Every entry in this file is a machine-learned estimate of what the listed functional would return, not a calculated or measured result. Some random noise has been added.

Property: complex binding energy (sum of the two neutral formation energies minus that of the neutral pair); system: Ca substituting for Si directly beside substitutional Mn on the Si site in β-Si3N4; ML-predicted HSE06 value: about 1.6 eV.
Within ML-predicted HSE06, the neutral binding energy (referenced to the two isolated neutral defects, positive if pairing is favoured) for a vacant O site adjacent to an interstitial Mo atom in SnO2 (P42/mnm) comes to about 2.0 eV.
System: the Ta_W substitutional defect directly beside a vacancy on the W sublattice in bulk 2H-WS2; functional: ML-predicted HSE06; pair binding energy (neutral charge states, negative if unbound): 0.0 eV.
ML-predicted r2SCAN dopant segregation energy (best interface site relative to the semiconductor interior, negative if the interface is preferred) for one Fe atom in an interstitial position at the interface between Rh2Sb and Si(001) (remark: an idealized interface): -1.4 eV.
For RuAl(110) deposited over 5.5 atoms/nm² of Cr on rock salt-type VC(110) (remark: this method has passed no lab check, and failed one on pairs that react), the interfacial work of separation (both surfaces relaxed, impurity retained by the one that binds it more strongly) at the ML-predicted r2SCAN+rVV10 level of theory is 4.0 J/m2.
Applied to a single P atom replacing Si at the interface between Be (hcp) and Si(110) (remark: an idealized interface), ML-predicted r2SCAN gives the dopant segregation energy (best interface site relative to the semiconductor interior, negative if the interface is preferred) as about -1.1 eV.
In the ML-predicted r2SCAN+rVV10 description of WO3(010) (monoclinic tungsten trioxide structure) coated with Cu(111), with 8.1 atoms/nm² of Mg at the boundary (remark: this method failed a lab check: a work of adhesion's change between two substrates), the relaxed work of separation (cost per unit area of detaching the film, with the impurity on the more favourable face) is about 1.9 J/m².
Evaluating the binding energy (energy released when two neutral defects form a neutral pair) for Mn on the In sublattice as a nearest neighbour of As at a site normally held by In in InP with ML-predicted HSE06 gives 1.2 eV.
Evaluating the film-substrate work of separation (including relaxation, with the impurity remaining on the surface where it is more stable) for Ta(110) bonded to tetragonal zirconia-type HfO2(101) with an amount of H equivalent to 1.00 ML in between (remark: this method failed a lab check: a work of adhesion's change between two substrates) with ML-predicted r2SCAN+rVV10 gives 0.9 J/m2.
Modelling the Ni(001)-on-rock salt-type MgO(001) interface carrying 5.1 atoms/nm² of Ti (remark: this method failed a lab check: a work of adhesion's change between two substrates) with ML-predicted r2SCAN+rVV10, one finds that the relaxed work of separation (cost per unit area of detaching the film, with the impurity on the more favourable face) is about 1.3 J/m².
ML-predicted r2SCAN predicts the relaxed work of adhesion for a layer of Sn(100) on a substrate of PtSi(111) (MnP structure) with 10.5 atoms of C per square nanometre sandwiched between them (remark: not checked against measurements) to be 0.9 J/m².
Note that the ML-predicted r2SCAN interface segregation energy (lowest-energy interface site minus semiconductor bulk site) for Si at a site normally held by Ge at the boundary between Ge(111) and a film of Zr2Si (remark: an idealized interface) is about -0.1 eV.
For the N interstitial and P at a site normally held by Sb on neighbouring sites in GaSb, the neutral-state binding energy at the ML-predicted HSE06 level of theory is 1.4 eV.
Property: binding energy (energy released when two neutral defects form a neutral pair); system: a complex of Ca on the Zn sublattice and interstitial Nb at nearest-neighbour separation in ZnO; ML-predicted HSE06 value: 0.46 eV.
